Estimates, from a fitted model

Each compound, then its ML-estimated Poisson's ratio
Ba0.92Ni4Sb10.02Sn1.98 (Im-3) = 0.26
Rb5Sn4Cl13 = 0.29
Nd0.94Gd0.06 (P63/mmc) = 0.27
Na2Rb2CdI2Cl4 = 0.30